Machine-learning estimates, not calculations

ML-estimated r2SCAN+rVV10 gives a rhombohedral PtTe(0001)/cubic CaO(100) junction (remark: this method failed a lab check: work of separation) a work of separation W<sub>sep</sub> of 0.56 J m⁻². ML-estimated r2SCAN+rVV10 predicts that a hexagonal LaZn<sub>5</sub>(10-10)/hexagonal Ho(0001) junction has a work of separation W<sub>sep</sub> of 2.77 J m⁻². ML-estimated r2SCAN+rVV10 gives the Sn(100)–C49-type TiSi<sub>2</sub>(111) interface (remark: this method has passed no lab check, and failed one on pairs that react) a work of separation W<sub>sep</sub> of 1.23 J m⁻². ML-estimated r2SCAN+rVV10 predicts that a cubic BaZrO<sub>3</sub>(100)/tetragonal CdSiAs<sub>2</sub>(101) junction has a work of separation W<sub>sep</sub> of 0.49 J m⁻². ML-estimated r2SCAN+rVV10 predicts that a hexagonal GaN(11-20)/cubic LaAlO<sub>3</sub>(110) junction has a work of separation W<sub>sep</sub> of 1.7 J m⁻². ML-estimated r2SCAN+rVV10 gives a hexagonal Cd(10-11)/hexagonal WB<sub>2</sub>(0001) junction a work of separation W<sub>sep</sub> of 3.03 J m⁻². ML-estimated r2SCAN+rVV10 predicts that P213 PdGa(110) on P2/c ZnWO4(010) (remark: this method failed a lab check: work of separation) has a work of separation W<sub>sep</sub> of 0.78 J m⁻². ML-estimated r2SCAN+rVV10 gives a tetragonal CaCrO<sub>4</sub>(100)/cubic Rb<sub>2</sub>PbCl<sub>6</sub>(111) junction a work of separation W<sub>sep</sub> of 0.4 J m⁻².